Estimated by a model fitted to DFT

Task: estimate the estimated r2SCAN result for vacancy-assisted diffusion of substitutional antimony on nitrogen sites in rock-salt TiN.
Answer: migration barrier 3.89 eV

Task: estimate the ML-HSE06 result for Ni_i migration in rhombohedral LiTaO3 (1+ charge state).
Answer: migration barrier 1.25 eV

Task: estimate the ML-r2SCAN result for Mo_i migration in θ-Al2O3 (1+ charge state).
Answer: migration barrier 0.72 eV

Q: What does ML-estimated HSE06 give for vacancy-assisted diffusion of substitutional manganese on gallium sites in wurtzite GaN (1- charge state)?
A: The migration barrier is 2.57 eV.

Task: estimate the surrogate r2SCAN result for In migration by the interstitial mechanism in HfO2 (space group Pca21) (polar orthorhombic, charge +1).
Answer: migration barrier 1.76 eV

Task: estimate the ML-estimated HSE06 result for vacancy-assisted diffusion of substitutional arsenic on oxygen sites in bixbyite Sc2O3 (1- charge state).
Answer: migration barrier 3.19 eV

Task: estimate the estimated r2SCAN result for Sn_i migration in tetragonal ZrO2 (neutral charge state).
Answer: migration barrier 1.23 eV

Task: estimate the estimated r2SCAN result for O_i migration in diamond-cubic C (2+ charge state).
Answer: migration barrier 3.97 eV

Q: What does ML-HSE06 give for Nb_i migration in hexagonal La2O3 (3+ charge state)?
A: The migration barrier is 1.64 eV.

Task: estimate the ML-predicted HSE06 result for P migration by the vacancy mechanism in GaSb (space group F-43m) (zinc-blende, on Ga's site, paired with a vacancy of Ga, charge -2).
Answer: migration barrier 1.98 eV

Q: What does estimated r2SCAN give for Cr_i migration in wurtzite BeO (1+ charge state)?
A: The migration barrier is 1.47 eV.

Q: What does estimated HSE06 give for Mn migration by the interstitial mechanism in Si2N2O (space group Cmc21) (orthorhombic, charge +3)?
A: The migration barrier is 0.6 eV.